Estimates, from a fitted model

# ML-estimated thermal conductivity [W m⁻¹ K⁻¹]
cubic Sr0.02Ba1.98HoNbCe0.018O6.036 (Fm-3m) | 2.90
Mn2ZnTe3 | 2.69
Ag2As | 15.2
LaPd3O4 | 5.3
CuCr1.68Sn0.32S4 | 1.83
NbO7RbS2 | 1.62
Pb2Sn0.8Hf0.2SbO6.5 | 1.49
Mg2MnSb2 | 2.62
CeFe4Bi12 | 1.27
La6Hf6C2O23 | 1.80
Li20Ce9Zn2Ge15 | 1.77
La0.01Nb2O7Sr1.99 | 1.35
CsDySe4 | 0.82
SrC2S2Br2 | 1.15
TiP4 | 6.2
Mg2.94Mn0.06Sb2 | 1.56
PbTe0.5Se0.35S0.147O0.003 | 0.97
Ca2CdSeO6 | 2.17
P7Pd3Sn | 5.5
ZrPdN | 14.2
Ba2TbOsO6 | 3.06
Ce3Sb | 2.74
hexagonal HoIrP (P6_3/mmc) | 8.4
Zn0.13Sr0.87Te | 1.53
NaTlI2 | 0.369
Cs3Hf3P4 | 4.75
tetragonal Y0.99Ho0.01VO4 (I4_1/amd) | 9.6
Zn2Sb2S5 | 1.23
Tl3NbSr3.88Se0.12 | 2.57
Mo0.29Hf0.71C | 17.7
Li0.82Ag0.18InSe2 (Pna21) | 2.12
Ca4GdLa3O10 | 1.41